ML-r²SCAN+rVV10 gives Zn$_2$P$_2$S$_6$ in #12 a vibrational free energy (50 K) of 47.0 meV/atom.